Output of a DFT surrogate for materials that may not exist (not simulated directly):

[ML-r2SCAN shifted to the HSE06 gap] Al3BaO7Y (#9): estimated absorption onset relative to the band gap = 0.272 eV
[ML-r2SCAN+rVV10 shifted to the HSE06 gap] BeCdN4Si2 (#31): refractive index extrapolated to infinite wavelength = 2.11